crystal & space group & system & functional & remark & result \\
\hline
Zr5Cr4Mn & P4/mmm & - & ML-r2SCAN & - & predicted bandgap 0.00 eV \\
Au5Sn on 3C-SiC(001) & - & - & ML-r2SCAN & - & interfacial energy 0.86 J/m2 \\
C17H14ClPO & P6_3/m & - & ML-r2SCAN+rVV10 & - & effective mass of a hole (m*h) 10.1 m0 \\
La10ZnBi4Rh4Pb4 & P4/nmm & - & ML-r2SCAN & - & formation energy -0.93 eV atom⁻¹ \\
Ge2Sb2Te5(0001) (P-3m1) on top of P(010) (Cmce) & - & - & ML-r2SCAN+rVV10 with HSE06 band edges & - & VBM of Ge2Sb2Te5 relative to P -0.12 eV \\
AlC2P & P-4m2 & - & ML-r2SCAN & - & compression modulus 210 GPa \\
amorphous SiO2/HfO2 with a dipole layer of Ho oxide (10.9×10¹⁴ cations/cm²) & - & - & ML-r2SCAN & a learned potential made the glass; this method failed a lab check; the HfO2 is largely crystalline & shift in threshold voltage -0.340 V \\
Sc4PS3 & P-3m1 & (10-10) surface & ML-r2SCAN & - & r²SCAN ΔE_ads(H) -0.87 eV \\
BaSnO3/KTa0.75Nb0.25O3 heterostructure on YSc0.25In0.75O3(001) & - & - & an ML model of a dielectric-dependent hybrid+SOC & this method failed a lab check & VBM of BaSnO3 relative to KTa0.75Nb0.25O3 -0.47 eV \\
PdCu on AlP(001) & - & - & ML-r2SCAN & - & interfacial energy 0.16 J/m2 \\
SrTe(100) (Fm-3m) on top of InAs(110) (F-43m) & - & - & ML-r2SCAN+rVV10 with HSE06 band edges & - & VBM of SrTe relative to InAs -0.29 eV \\
LiEu2HO3 & Immm & - & ML-r2SCAN & - & formation energy -2.47 eV atom⁻¹ \\
CaNdIn7Ga7Fe10 & Imm2 & - & ML-r2SCAN & 4f levels left out & predicted bandgap 0.00 eV \\
Si8Ni2Pd3Rh3 & Pmc21 & (210) surface & ML-r2SCAN & - & surface energy σ 1.58 J/m2 \\
ZrTe2/phosphorene monolayer junction & - & - & ML-r2SCAN+rVV10 with HSE06 band edges & this method failed a lab check & n-type Schottky barrier height 1.08 eV \\
MgMnSi2O6 & C2/c & (20-1) surface, from the bulk band edges & ML-r2SCAN+U & - & IP 5.68 eV \\
C5H9N2O8Y & C222_1 & - & ML-r2SCAN & - & high-frequency relative permittivity 2.50 \\
Rb3B2AlTe6 & I-4m2 & - & ML-r2SCAN+rVV10 & - & predicted bandgap 1.55 eV \\
Zr2NbCdB4 & P-6m2 & neutral B vacancy, B-rich limit & ML-r2SCAN & - & defect formation energy 2.73 eV \\
Na3LiWO5 & P-1 & (001) surface, from the bulk band edges & ML-r2SCAN & - & IP 4.18 eV \\
LuPO4 & P3_121 & - & ML-r2SCAN & - & high-frequency relative permittivity 2.97 \\
interface between ScNi and amorphous ZrO2 & - & - & ML-r2SCAN & a learned potential made the glass; this method failed a lab check & effective work function (EWF) 3.63 eV \\
CaMn4Fe3O12 & Cm & - & ML-r2SCAN & - & ωp 1.60 eV \\
Cd2ThO4 & C2/c & - & ML-r2SCAN & - & electron effective mass m* 0.38 m0 \\
SrIrPdGe2 & P4/nmm & (102) surface & ML-r2SCAN & - & vacuum work function 3.72 eV \\
LiSrBO3 & P21/c & - & ML-r2SCAN & - & ε_elec from r2SCAN 2.84 \\
amorphous Sb17Se13Si5Te65 & - & - & ML-r2SCAN+D3 & a learned potential made the glass & formation energy per atom (ΔEf) 0.00 eV atom⁻¹ \\
Pd2PtAg2 & R-3m & - & ML-r2SCAN & - & electron-phonon resistivity at 300 K 6.6 μΩ-cm \\
AgInTeSe & Cc & La dopant on an In site, defect formation energy minimized over growth conditions & ML-r2SCAN+rVV10 with HSE06 band edges & further charges may be stable & ΔHf (EF = E_VBM + Eg/2) 1.61 eV \\
Sc3In on AlP(110) & - & - & ML-r2SCAN & - & interfacial energy -0.75 J/m2 \\
In(101) on PtCoO2(11−20) (delafossite structure) & - & - & ML-r2SCAN+rVV10 & this method failed a lab check & interface separation energy 1.97 J/m2 \\
ScLiCl4 & P4122 & - & ML-HSE06 & - & predicted bandgap 5.17 eV \\